# Estimates from a network trained on simulations for materials that may not exist (not calculations)

Calculations on tetragonal BaIrSnGe₂ (I4mm) with ML-r2SCAN yield a bulk modulus B0 of 81 GPa.

With ML-r2SCAN+rVV10, we obtain for monoclinic K₂CrHf₂S₆ (C2/m) a bulk modulus B0 of 43.8 GPa.

Calculations on monoclinic NaSiGeAs₃ (Cc) with ML-r2SCAN+rVV10 yield a bulk modulus B0 of 43.6 GPa.

With ML-r2SCAN, we obtain for Zr2AsTe2 (R-3m) a bulk modulus B0 of 31.1 GPa.

Calculations on rhombohedral Li₄Mg₃Ge₂B₂ (R3m) with ML-r2SCAN yield a bulk modulus B0 of 53 GPa.

With ML-r2SCAN, we obtain for triclinic C₁₂H₂₆Cl₂N₂O₄Pd (P1̄) a bulk modulus B0 of 11.3 GPa.

With ML-r2SCAN, we obtain for K3As2Se4 (P-1) a bulk modulus B0 of 13.2 GPa.

With ML-r2SCAN, we obtain for cubic Fe₁₉Co₃₄Al₁₁ (I4̄3m) a bulk modulus B0 of 192 GPa.

Calculations on monoclinic CaZr₂ScIr₂Ru (C2) with ML-r2SCAN yield a bulk modulus B0 of 124 GPa.

With ML-PBEsol, we obtain for rhombohedral Ti₂FeNiPbSb (R3m) a bulk modulus B0 of 136 GPa.

Calculations on orthorhombic Ge₂MnP₂ (Ibam) with ML-r2SCAN yield a bulk modulus B0 of 74 GPa.

Calculations on CoCdPt2O6 (Cmmm) with ML-r2SCAN+U yield a bulk modulus B0 of 207 GPa.

Calculations on Li2Y2Mo2W2O11 (C2) with ML-r2SCAN+U yield a bulk modulus B0 of 141 GPa.

Calculations on rhombohedral MgTi₄C₃ (R3̄m) with ML-r2SCAN yield a bulk modulus B0 of 141 GPa.

Calculations on Ti3Ir4V (R-3m) with ML-r2SCAN yield a bulk modulus B0 of 247 GPa.

With ML-r2SCAN+rVV10, we obtain for rhombohedral Ca₃La₈TeIr₃Pd₂ (R3̄) a bulk modulus B0 of 42.6 GPa.

Calculations on ScNiZn4 (Pmma) with ML-r2SCAN yield a bulk modulus B0 of 104 GPa.

With ML-r2SCAN, we obtain for monoclinic ScV₃C₃Br₂ (P2/c) a bulk modulus B0 of 58 GPa.

With ML-r2SCAN, we obtain for tetragonal BiMo₆As₃P₁₄ (I4/mmm) a bulk modulus B0 of 154 GPa.

Calculations on cubic CaTl₆In₃Ag₃SF₁₉ (Fm3̄m) with ML-r2SCAN yield a bulk modulus B0 of 58 GPa.

With ML-r2SCAN, we obtain for Ca2TiPt3Si4 (P-4m2) a bulk modulus B0 of 129 GPa.

Calculations on CdLa5Se8 (I-4) with ML-r2SCAN+rVV10 yield a bulk modulus B0 of 68 GPa.

Calculations on monoclinic CsRuIr₂As₃ (C2/m) with ML-r2SCAN yield a bulk modulus B0 of 45.1 GPa.

With ML-r2SCAN+rVV10, we obtain for monoclinic Y₂₁Tm₇In₁₂O₈ (P2/m) a bulk modulus B0 of 78 GPa.